Estimated by a model fitted to DFT

{"formula": "rutile SnO2", "sg": "P42/mnm", "case": "Zn at a site normally held by Sn and one S atom in place of a host O atom on neighbouring sites", "xc": "surrogate HSE06", "binding energy with pair and constituents neutral [eV]": 3.05}